NiAl on Cd2SeTe(001)
functional: ML-r2SCAN meta-GGA
interface energy: 1.25 J/m²

BaZnSi [P-6m2], (0001) surface
functional: ML-r2SCAN meta-GGA
surface energy: 0.87 J/m²

Cd2SeTe(001)/FeGe interface
functional: ML-r2SCAN meta-GGA
interface energy: 1.43 J/m²

monoclinic Pb8Y8O21 [Pm, No. 6]
functional: ML-r2SCAN meta-GGA
predicted band gap: 1.55 eV

Ag14SbRu4WAu2 [Imm2], Ru and W on each other's sites, charge: 0
functional: ML-r2SCAN meta-GGA
energy to exchange two nearby atoms: -0.21 eV

MoSi2(110)–1L-BiOI interface
functional: ML-r²SCAN+rVV10
unrelaxed work of separation: 0.59 J/m²

hexagonal K2PtNpO6 [P63mc, No. 186]
functional: ML-r²SCAN+U and PBEsol+U
electronic permittivity: 6.07

Fm-3m LiF(100) on Pna21 BiInO3(010)
functional: ML-r²SCAN+rVV10 with HSE06 band edges
valence offset (film less substrate): -2.98 eV

trigonal PuS2 [P-3m1, No. 164], (0001) face
functional: ML-r²SCAN+rVV10
ionization potential: 6.63 eV

trigonal C12H18Cl4N2 [P-3c1, No. 165]
functional: ML-r²SCAN+rVV10
hole mass: 5.7 m_e

La4Al6Zn2Pd15Pt5 [I4/mmm]
functional: ML-r2SCAN meta-GGA
shear modulus: 51 GPa

Pm-3m ScPt(110) on R32 Ga7Te10(01-12)
functional: ML-r²SCAN+rVV10 with HSE06 band edges
remark: this method failed a lab check
electron barrier: 0.74 eV

trigonal Zn4GaAu [P3m1, No. 156], (0001) face
functional: ML-r2SCAN meta-GGA
adsorption energy of NH3 by r2SCAN: -0.58 eV

YGa0.25Sc0.75O3/Sr0.5Pb0.5HfO3, coherently strained to (001)-oriented BaHf0.75Ge0.25O3
functional: an ML model of a dielectric-dependent hybrid+SOC
remark: this method failed a lab check
electron barrier from the first layer into the second: -1.21 eV

rhombohedral Ca3SmRhO6 [R-3c, No. 167]
functional: ML-r2SCAN meta-GGA
static permittivity: 17.3

orthorhombic NbVCo [Cmcm, No. 63], (011) face
functional: ML-DFT (PBEsol)
surface energy: 2.97 J/m²